Surrogate-model predictions

[ML-estimated HSE06] bixbyite In2O3, Sc on In's site next to Sr on In's site: fixed-charge binding energy (q = +1) = 0.47 eV
[ML-HSE06] diamond-cubic Ge, substitutional N on the Ge site with the Li interstitial as its nearest neighbour: binding energy evaluated at the valence band's top = 0.3 eV
[surrogate HSE06] wurtzite GaN, Sr_Ga-N_i pair: binding energy (positive if they attract) (Sr_Ga(-1) + N_i(+1) → Sr_Ga–N_i(0)) = 0.8 eV
[estimated HSE06] cubic GaP, Ti occupying one Ga site and one F atom in place of a host P atom side by side: association energy for F_P(0) + Ti_Ga(-1) → F_P–Ti_Ga(-1) = 1.06 eV